Estimates, from a fitted model

Columns: ML-estimated fundamental band gap [electronvolts]; ML-estimated hardness [GPa]; ML-estimated rigidity modulus [GPa]; ML-estimated coefficient of thermal conductivity [W/m·K]; ML-estimated average atomic volume [Å³]
Cs2Y4Cu4S9 is 2.10 3.02 30.7 1.18 22.5
Tl2Rb2SnS4 is 2.40 0.83 9.2 0.55 30.4
Na2Fe5H5O12 is 2.08 4.61 49.6 5.2 9.51
In8S4.2Te10.8 is 1.21 1.09 13.6 0.65 30.8
Ti0.3Hf0.7IrSb (F-43m, No. 216) is 1.74 8.1 73 5.7 20.0
Ba(AuSe)2 is 2.19 1.03 10.3 0.78 28.1
Rb2MnGe3Se8 (P2_12_12_1, No. 19) is 2.00 1.59 10.5 0.73 29.4
Ca2AuBrF10 is 3.62 1.69 12.7 0.90 15.22
NaB5SnO9 is 3.94 6.9 32.9 2.71 10.96
Sr0.3Pb0.7Se is 1.11 0.98 25.9 0.89 29.2
Zn2RuSO7 is 2.53 5.9 35.7 2.44 12.02
Tl2SeO3 (Pnma, No. 62) is 3.36 0.98 9.8 0.91 19.72
Ba0.7Sr0.3PdI4O12 is 1.98 2.38 15.0 1.27 16.46
Dy2Si2S2O5 is 4.36 7.5 51 3.46 15.64
RbCl0.9O0.1 is 5.46 0.362 7.9 0.99 34.5
Pb0.4Ca0.3Ba0.3SeO3.96Li0.04 is 4.21 2.35 25.9 1.26 14.62
Nb0.7Ta0.3O2 is 0.43 10.5 95 2.64 11.66
Cd4.5Mg0.5In2Te8 is 1.44 1.17 13.4 1.28 33.8
Ba7.8Sr0.2Sb4H2O is 0.87 1.98 18.5 0.92 33.8
Cs2ZnSi0.06Ge2.94Se8 (P2_12_12_1, No. 19) is 2.26 1.89 10.3 0.60 30.7
LiH3As2S7 is 2.53 1.08 8.3 1.46 19.56
Ir3Te4Br is 0.73 2.42 25.5 3.86 24.1
CoIO3 is 3.10 4.83 33.4 2.13 13.46
B2.7Tm0.3Pb3NO10 is 3.35 2.51 21.7 1.10 13.60
LaNb3O9 is 3.39 7.7 78 1.69 12.81
Na2H6Pt0.97Pd0.03O6 is 2.78 2.10 23.5 1.99 9.17
SbAsSe2S is 1.39 0.66 14.8 0.80 25.0
Sn0.75Ge0.25O2 is 3.84 12.9 104 34.7 11.18
In0.66Ga1.34HgSe4 is 1.82 1.98 19.4 0.99 26.2
InP0.37Sb0.63 is 0.37 3.28 26.0 5.5 30.7
La2In0.33Sb0.95Sc0.05S5 is 1.79 2.31 25.7 0.81 24.3
Na2Al2SiS6 is 4.02 2.37 14.3 1.54 22.6